Within ML-r2SCAN, a (213̄0)-oriented hexagonal cesium bromide surface in P6₃mc is found to have a surface energy of 0.12 J/m2.